Machine-learning estimates, not calculations

{"formula": "monoclinic HfO2", "case": "complex of an iron-on-hafnium substitution and a lutetium-on-hafnium substitution (Fe_Hf–Lu_Hf)", "xc": "ML-estimated HSE06", "remark": "shallow levels aren't counted", "trap level Et − Ev (−/2−) [eV]": 1.44}
{"formula": "InGaAs2", "sg": "P-4m2", "case": "Fe migration by the interstitial mechanism, ordered zinc-blende, charge +3", "xc": "surrogate r2SCAN", "migration barrier [eV]": 0.76}
{"formula": "θ-Al2O3", "case": "complex of a hafnium-on-aluminum substitution and a lanthanum-on-aluminum substitution (Hf_Al–La_Al)", "xc": "estimated HSE06", "binding energy Eb (neutral pair from neutral constituents, energy released on pairing) [eV]": 0.35}
{"formula": "4H-SiC", "case": "complex of a boron-on-carbon substitution and interstitial chlorine (B_C–Cl_i)", "xc": "surrogate HSE06", "binding energy Eb (B_C⁻ + Cl_i⁻ ⇌ (B_C–Cl_i)²⁻, energy released on pairing) [eV]": 0.01}
{"formula": "ZnTe", "sg": "F-43m", "case": "P migration by the interstitial mechanism, zinc-blende, charge +1", "xc": "ML-estimated r2SCAN", "migration barrier [eV]": 0.49}
{"formula": "2H-MoS2", "sg": "No. 194", "case": "complex of a carbon-on-sulfur substitution and an yttrium-on-molybdenum substitution (C_S–Y_Mo)", "xc": "ML-estimated HSE06", "binding energy Eb (C_S⁻ + Y_Mo⁻ ⇌ (C_S–Y_Mo)²⁻, energy released on pairing) [eV]": 0.37}
{"formula": "h-BN", "sg": "P63/mmc", "case": "vacancy of B next to interstitial Cl", "xc": "ML-HSE06", "binding energy Eb (V_B⁻ + Cl_i⁻ ⇌ (V_B–Cl_i)²⁻, energy released on pairing) [eV]": 5.05}
{"formula": "zinc-blende GaAs", "sg": "F-43m", "case": "C on As's site next to In on Ga's site", "xc": "ML-predicted HSE06", "binding energy Eb (neutral pair from neutral constituents, energy released on pairing) [eV]": 0.07}
{"formula": "Y3Al5O12", "sg": "Ia-3d", "case": "Ge migration by the interstitial mechanism, garnet, charge +4", "xc": "surrogate HSE06", "migration barrier [eV]": 1.41}
{"formula": "wurtzite GaN", "sg": "No. 186", "case": "complex of an yttrium-on-gallium substitution and interstitial copper (Y_Ga–Cu_i)", "xc": "ML-estimated HSE06", "binding energy Eb (Y_Ga⁰ + Cu_i⁻ ⇌ (Y_Ga–Cu_i)⁻, energy released on pairing) [eV]": 0.43}
{"formula": "NiSi", "sg": "Pnma", "case": "Ga migration by the vacancy mechanism, orthorhombic, on Ni's site, paired with a vacancy of Ni", "xc": "ML-r2SCAN", "migration barrier [eV]": 2.38}
{"formula": "monoclinic ZrO2", "sg": "P21/c", "case": "La on Zr's site next to interstitial Na", "xc": "ML-HSE06", "binding energy Eb (Fermi level at the conduction band minimum, energy released on pairing) [eV]": 0.19}
{"formula": "beta-Ga2O3", "sg": "C2/m", "case": "Al on Ga's site next to N on O's site", "xc": "ML-estimated HSE06", "binding energy Eb (Al_Ga⁰ + N_O⁰ ⇌ (Al_Ga–N_O)⁰, energy released on pairing) [eV]": -0.21}
{"formula": "MgO", "sg": "Fm-3m", "case": "N migration by the interstitial mechanism, rock-salt, charge +3", "xc": "surrogate HSE06", "migration barrier [eV]": 1.45}
{"formula": "rocksalt TaC", "case": "fluorine hopping between interstitial positions", "xc": "ML-r2SCAN", "migration barrier [eV]": 1.35}
{"formula": "fluorite-type CaF2", "case": "arsenic hopping between interstitial positions, q=-1", "xc": "ML-predicted r2SCAN", "migration barrier [eV]": 0.65}
{"formula": "C", "sg": "Fd-3m", "case": "In on C's site next to interstitial Be", "xc": "estimated HSE06", "binding energy Eb (neutral pair from neutral constituents, energy released on pairing) [eV]": 3.93}
{"formula": "tetragonal TiSrO3", "case": "complex of a lutetium-on-titanium substitution and interstitial carbon (Lu_Ti–C_i)", "xc": "ML-predicted HSE06", "remark": "shallow levels aren't counted", "trap level Et − Ev (−/2−) [eV]": 3.09}
{"formula": "ZB InP", "case": "complex of interstitial cobalt and interstitial iron (Co_i–Fe_i)", "xc": "estimated HSE06", "binding energy Eb (Co_i²⁺ + Fe_i⁺ ⇌ (Co_i–Fe_i)³⁺, energy released on pairing) [eV]": -0.32}
{"formula": "hexagonal La2O3", "sg": "P-3m1", "case": "As on La's site next to interstitial vanadium (V, which isn't a vacancy)", "xc": "ML-predicted HSE06", "binding energy Eb (As_La²⁻ + vanadium_i⁺ ⇌ (As_La–vanadium_i)⁻, energy released on pairing) [eV]": 2.26}
{"formula": "diamond cubic Si", "sg": "Fd-3m", "case": "N on Si's site next to interstitial Fe", "xc": "ML-HSE06", "binding energy Eb (N_Si⁰ + Fe_i⁰ ⇌ (N_Si–Fe_i)⁰, energy released on pairing) [eV]": 1.31}
{"formula": "zincblende SiGe", "sg": "No. 216", "case": "complex of a magnesium-on-silicon substitution and interstitial hydrogen (Mg_Si–H_i), ordered alloy structure", "xc": "ML-estimated HSE06", "binding energy Eb (Mg_Si⁻ + H_i⁺ ⇌ (Mg_Si–H_i)⁰, energy released on pairing) [eV]": 1.03}
{"formula": "InGaZnO4", "sg": "P2/m", "case": "Br on O's site next to N on O's site, an ordered alloy", "xc": "estimated HSE06", "binding energy Eb (Fermi level at the conduction band minimum, energy released on pairing) [eV]": 0.61}
{"formula": "cubic In2O3", "case": "complex of a potassium-on-indium substitution and interstitial oxygen (K_In–O_i)", "xc": "estimated HSE06", "binding energy Eb (K_In²⁻ + O_i⁰ ⇌ (K_In–O_i)²⁻, energy released on pairing) [eV]": 0.51}
{"formula": "rutile TiO2", "case": "complex of a magnesium-on-titanium substitution and interstitial fluorine (Mg_Ti–F_i)", "xc": "ML-predicted HSE06", "remark": "shallow levels aren't counted", "trap level Et − Ev (−/2−) [eV]": 0.81}
{"formula": "Cu2O", "sg": "No. 224", "case": "complex of a hafnium-on-copper substitution and a nitrogen-on-oxygen substitution (Hf_Cu–N_O)", "xc": "surrogate HSE06", "binding energy Eb (neutral pair from neutral constituents, energy released on pairing) [eV]": 2.05}
{"formula": "α-quartz SiO2", "sg": "No. 154", "case": "complex of a calcium-on-silicon substitution and an oxygen vacancy (Ca_Si–V_O)", "xc": "surrogate HSE06", "remark": "shallow levels aren't counted", "trap level Et − Ev (0/−) [eV]": 4.68}
{"formula": "hafnon (HfSiO4)", "case": "complex of a magnesium-on-hafnium substitution and a tungsten-on-silicon substitution (Mg_Hf–W_Si)", "xc": "ML-HSE06", "remark": "shallow levels aren't counted", "trap level Et − Ev (−/2−) [eV]": 4.91}
{"formula": "α-SnO", "sg": "P4/nmm", "case": "I on O's site next to Te on O's site", "xc": "estimated HSE06", "remark": "shallow levels aren't counted", "trap depth Ec − Et (2+/+) [eV]": 0.58}
{"formula": "zircon-type ZrSiO4", "case": "tin hopping between interstitial positions, q=0", "xc": "ML-predicted r2SCAN", "migration barrier [eV]": 0.48}
{"formula": "wurtzite ZnO", "sg": "P63mc", "case": "As on Zn's site next to F on O's site", "xc": "surrogate HSE06", "binding energy Eb (neutral pair from neutral constituents, energy released on pairing) [eV]": -0.26}
{"formula": "fcc Ni", "case": "vacancy-mediated iodine diffusion on the nickel sublattice", "xc": "estimated r2SCAN", "migration barrier [eV]": 1.38}